Estimates, from a fitted model

# ML-estimated bandgap [electronvolts]; ML-estimated Debye temperature [K]; ML-estimated formation enthalpy [eV/atom]; ML-estimated isotropic shear modulus [GPa]
Sn4Al4GeS12, 2.27 245 -0.84 17.1
Ag1.62Cu1.38PS4, 2.41 253 -0.34 20.7
K2Zn(SiTe3)2 (I4/mcm, no. 140), 1.70 150 -0.59 9.9
Rb3SeBr, 3.06 144 -1.54 7.1
BiCu2.69Mn4.31O12, 0.65 507 -1.56 86
Cu2As0.2Ge0.8O4, 2.58 411 -1.26 42.9
LiNb3(SbO3)4, 2.87 351 -2.14 39.0
AgSe2, 0.94 186 -0.08 15.7
Rb1.6K0.4SnCl4, 3.57 160 -1.77 7.5
CsCd2IF2, 2.70 147 -1.79 11.4
Eu2LaFeS6, 0.92 270 -1.85 30.2
CsLi5Te3, 3.02 217 -1.19 14.1
Ho0.9Er0.1MnO3, 1.33 451 -3.04 74
NaErSiS4, 3.50 269 -1.57 19.3
ordered Mg0.5Zn0.5Se, 3.37 263 -1.17 21.1
Cu1.001Ga4.386S2.1532Se6.4597 (P-42m, no. 111), 1.75 258 -0.71 24.7
Na2SiCdS4, 3.31 256 -1.10 13.5
EuTmCuS3, 1.94 266 -1.93 34.0
CaAl2Te2Se2, 2.67 219 -1.18 19.2
Pr0.92In0.08P5, 0.81 329 -0.59 29.2
CsInBaSe3, 2.77 143 -1.51 10.6
Nb2Ce2Se9, 0.81 219 -1.31 26.5
EuSiAg2S4, 2.27 217 -1.05 19.2
Nd2Ba0.1Hf1.9O7, 5.11 451 -3.84 90